Surrogate-model predictions

Fe3Al2Si4(001) with a cubic TaN(100) overlayer by surrogate r²SCAN+rVV10 → interface separation energy 3.15 J/m2
Ni(001)/fluorite-structured PbF2(111) interface by surrogate r²SCAN+rVV10 (remark: this method failed a lab check: a work of adhesion's change between two substrates) → work of interfacial separation per unit area 0.97 J/m2
ThCu2P2(0001) with a Ta5Ge3(110) overlayer by surrogate r²SCAN+rVV10 (remark: this method failed a lab check: work of separation) → interface separation energy 2.63 J/m2
ScAl3(111) with a Pt(111) overlayer by surrogate r²SCAN+rVV10 → interface separation energy 4.68 J/m2
Zr2Ni(110) with an Ir(100) overlayer by surrogate r²SCAN+rVV10 → interface separation energy 6.03 J/m2
MgBe2N2(0001) with a Cu2O(111) overlayer by surrogate r²SCAN+rVV10 → interface separation energy 1.54 J/m2
P42/nmc HfO2(001) on I-42m NiSi3P4(100) by surrogate r²SCAN+rVV10 → interface separation energy 1.14 J/m2
MgAl2O4(100) with a CsF(100) overlayer by surrogate r²SCAN+rVV10 → interface separation energy 1.39 J/m2